{"compound": "YCoB₄", "space_group": "#71", "method": "ML-r2SCAN", "ρλ product along the best axis [×10⁻¹⁶ Ω m²]": 26.0}
{"compound": "MgCaCO₄", "space_group": "#91", "method": "ML-r2SCAN", "maximum piezoelectric coupling k² for the thickness mode [%]": 0.08}
{"compound": "CaInCrSe₄", "space_group": "#74", "method": "ML-r2SCAN shifted to the HSE06 gap", "estimated optical absorption onset relative to E_g [eV]": 0.303}
{"compound": "TiRh₂", "space_group": "#12", "method": "ML-r2SCAN", "reflectivity for light of wavelength 650 nm [%]": 60.7}